These calculated values have been blurred a little, so none is exact.

If you need the binding energy for (V_O-H_i)^3+ from V_O^2+ + H_i^+ (positive means attraction) for a H_i-V_O pair in sinoite (disilicon dinitride oxide) (remark: v_O–H_i(+3) is lower with its parts further apart), approximate r2SCAN gives about -2.0 eV.
Within approximate HSE06, the binding energy for E_F at midgap (positive means attraction) for F on N's site next to interstitial F in wurtzite GaN (P63mc) (remark: F_i can rearrange into a lower defect) comes to about 2.66 eV.
The approximate HSE06 prediction for the binding energy for (Li_Be-V_O)^+ from Li_Be^- + V_O^2+ (positive means attraction) of a V_O-Li_Be pair in wurtzite beryllium oxide is 1.8 eV.
Within the approximate r2SCAN approximation, the binding energy for (La_Zr-Ti_Hf)^3- from La_Zr^- + Ti_Hf^2- (positive means attraction) for La on Zr's site next to Ti on Hf's site in HfZrO4 (Pc, an ordered alloy) takes the value about -0.14 eV.
The approximate HSE06 functional places the binding energy for (F_i-F_i)^2- from F_i^- + F_i^- (positive means attraction) for a F_i-F_i pair in monoclinic zirconia (remark: F_i can rearrange into a lower defect) at -0.15 eV.
Evaluating the binding energy for E_F at the VBM (positive means attraction) for Zn on Al's site next to a vacancy of Al in wurtzite AlN (P63mc) (remark: Zn_Al–v_Al(+1) can rearrange into a lower defect; Zn_Al–v_Al can rearrange into a lower defect; v_Al can rearrange into a lower defect) with approximate HSE06 gives about 0.1 eV.
Checked the approximate HSE06 binding energy for E_F at the CBM (positive means attraction) for a P_C-N_C pair in 4H-silicon carbide (No. 186) and got 0.89 eV.
If you need the binding energy for (Ge_La-Si_La)^2- from Ge_La^3- + Si_La^+ (positive means attraction) for a Si_La-Ge_La pair in hexagonal lanthanum oxide, approximate PBE0 gives about 0.73 eV.
Note that the approximate r2SCAN binding energy for (Sr_Hf-Y_Hf)^- from Sr_Hf^0 + Y_Hf^- (positive means attraction) for an Y_Hf-Sr_Hf pair in hafnium oxide (HfO2) (No. 29) is 0.29 eV.
The approximate r2SCAN number for the binding energy for (C_Al-C_Al)^3+ from C_Al^+ + C_Al^2+ (positive means attraction) of a C_Al-C_Al pair in corundum (alumina) is about 1.3 eV.
The entry for a Sr_La-Hf_La pair in A-type lanthanum oxide records the approximate HSE06 binding energy for E_F at midgap (positive means attraction) as 0.05 eV.
Method: approximate HSE06; property: binding energy for (C_O-S_O)^6+ from C_O^4+ + S_O^2+ (positive means attraction); structure: a S_O-C_O pair in monoclinic gallium oxide (remark: C_O–S_O(+6) may not be converged; the host may rearrange around C_O–S_O(+6)); value: -1.0 eV.
At the approximate HSE06 level, the binding energy for (N_O-V_O)^3+ from N_O^+ + V_O^2+ (positive means attraction) for a V_O-N_O pair in zircon (ZrSiO4) is 0.24 eV.
Estimated binding energy for (Ta_Hf-H_i)^0 from Ta_Hf^+ + H_i^- (positive means attraction) for a H_i-Ta_Hf pair in HZO (HfZrO4) (No. 7, atomically ordered alloy) (approximate PBE0): 0.32 eV.
